# Approximate values from a learned model for known or invented materials (not simulated directly)

CuMg2Nb2O8 (C2/c, No. 15) by ML-r²SCAN → me* 9.0 mₑ
Ca6Cr3Ag16Pd11 (P6/mmm, No. 191) by ML-r²SCAN, quasi-harmonic to first order → mean linear thermal expansion coefficient at 300 K from r2SCAN 15.7 ×10⁻⁶ K⁻¹